crystal & method & remark & electron barrier from the first layer into the second [eV] \\
\hline
In0.5Ga0.5As/Al0.375Ga0.625As heterostructure on a (110) InP substrate & ML-HSE06+SOC & this method failed a lab check & 0.36 \\